Machine-learning estimates, not calculations

{"compound": "Bi2O2Se(101)/Bi2Te3(0001) interface", "method": "estimated r2SCAN+rVV10", "work of interfacial separation [J m-2]": 0.32}
{"compound": "Cmcm CrB(010) on R32 Ni3Se2(10-11)", "method": "estimated r2SCAN+rVV10", "work of interfacial separation [J m-2]": 2.98}
{"compound": "P-6m2 ZrTe(11-20) on R-3m NaLuS2(10-14)", "method": "estimated r2SCAN+rVV10", "remark": "this method failed a lab check: work of separation", "work of interfacial separation [J m-2]": 0.76}
{"compound": "CoGa(110)/PdSb2(110) interface", "method": "estimated r2SCAN+rVV10", "work of interfacial separation [J m-2]": 1.96}
{"compound": "KErTe2(10-14)/Cu2SiSe3(010) interface", "method": "estimated r2SCAN+rVV10", "work of interfacial separation [J m-2]": 0.46}
{"compound": "Mo3Al2C(100)/Sc3InN(100) interface", "method": "estimated r2SCAN+rVV10", "work of interfacial separation [J m-2]": 3.92}
{"compound": "ScGe(001)/Al(110) interface", "method": "estimated r2SCAN+rVV10", "work of interfacial separation [J m-2]": 1.61}
{"compound": "fcc Co(111)/ScS(100) interface", "method": "estimated r2SCAN+rVV10", "work of interfacial separation [J m-2]": 2.03}